Machine-learning estimates, not calculations

When the rock-salt CdO (100)/cubic ZnS (100) interface is calculated with ML-predicted r2SCAN+rVV10, the work of separation W_sep is 0.98 J/m².